Estimated by a model fitted to DFT

monoclinic ZrO₂, defect pair of an In-on-Zr substitution and a Cl-on-O substitution by ML-predicted HSE06 → binding energy Eb for Cl_O⁻ + In_Zr⁻ → (Cl_O-In_Zr)²⁻ (positive if bound) 0.9 eV